{"formula": "In6 O12 Te1", "sg": "R3̄, #148", "case": "substitutional vanadium impurity at the indium site", "xc": "ML-r²SCAN with HSE06 band edges", "remark": "further charges may be stable", "donor level (0/+1) above Ev [eV]": 2.56}
{"formula": "Y(0001) on LaScO3(010) (orthorhombic perovskite structure)", "xc": "ML-r²SCAN+rVV10", "remark": "this method failed a lab check", "ideal work of separation [J/m^2]": 2.43}
{"formula": "Hf3Co5Cu6Ni8", "sg": "P21/m", "xc": "ML-r2SCAN", "estimated electronic band gap [eV]": 0.00}
{"formula": "CdAs2", "sg": "C2221", "xc": "ML-r²SCAN+rVV10", "isotopically pure average lattice thermal conductivity at 300 K (r2SCAN, BTE) [W/m·K]": 2.87}
{"formula": "film of Pb(111) on TiO2-ended BaTiO₃(001)", "xc": "ML-r²SCAN+rVV10 with HSE06 band edges", "Ec − EF at the interface [eV]": 0.02}
{"formula": "Cu1 La2 Mg1 O5", "sg": "P6₃cm, #185", "xc": "ML-r²SCAN, averaged at 300 K, over all directions", "⟨mh*⟩ [m₀]": 4.8}
{"formula": "C₈H₆Cl₂Cu₂N₄", "sg": "P2₁/c, #14", "case": "(102̄) facet", "xc": "ML-r²SCAN+rVV10", "ionization energy [eV]": 4.67}
{"formula": "Ca1 Mg4 Zn1", "sg": "Pmma, #51", "xc": "ML-r2SCAN", "estimated electronic band gap [eV]": 0.00}